| Compound | Theory | Remark | Result |
|---|---|---|---|
| tetragonal NaMgAs(001)/B1 KF(100) heterointerface | ML-r²SCAN+rVV10 with HSE06 band edges | - | barrier height for holes going from NaMgAs to KF 5.43 eV |
| monoclinic Pb₂O₃(10-1)/cubic GaP(100) heterointerface | ML-r²SCAN+rVV10 with HSE06 band edges | - | barrier height for holes going from Pb₂O₃ to GaP -0.89 eV |
| Pbcn MgNb2O6(100) on Cm ScAl3N4(010) [wurtzite (11-20)] | ML-r²SCAN+rVV10 with HSE06 band edges | - | barrier height for holes going from MgNb₂O₆ to ScAl₃N₄ -1.96 eV |
| M'-type GdTaO₄(11-1)/monoclinic TaON(100) heterointerface | ML-r²SCAN+rVV10 with HSE06 band edges | 4f levels left out | barrier height for holes going from GdTaO₄ to TaON -1.26 eV |
| rhombohedral KLaO₂(10-14)/pyrite-type PtAs₂(100) heterointerface | ML-r²SCAN+rVV10 with HSE06 band edges | - | barrier height for holes going from KLaO₂ to PtAs₂ -1.75 eV |
| I4/mmm RbAgO(100) on P31c Ge3N4(10-10) | ML-r²SCAN+rVV10 with HSE06 band edges | - | barrier height for holes going from RbAgO to Ge₃N₄ 0.06 eV |
| P-4m2 InGaAs2(100) [zincblende (110)] on C2/m SrBi2O4(100) | ML-r²SCAN+rVV10 with HSE06 band edges | - | barrier height for holes going from InGaAs₂ to SrBi₂O₄ 2.11 eV |
| rhombohedral NaYS₂(0001)/hexagonal CaP(10-10) heterointerface | ML-r²SCAN+rVV10 with HSE06 band edges | - | barrier height for holes going from NaYS₂ to CaP -2.64 eV |